These calculated values have been blurred a little, so none is exact

Diffusion of Hf-site Sr via Hf vacancies in orthorhombic HfO₂ (Pca2₁, #29) (polar orthorhombic, charge state -6) was studied in approximate DFT (r2SCAN), where its ΔEm ([0 0 1] direction) equals 2.42 eV. Within approximate DFT (r2SCAN), Pdᵢ diffusion in monoclinic Al₂O₃ (C2/m, #12) (θ-phase, charge state +2) is found to have a ΔEm ([0 1 0] direction) of 1.22 eV.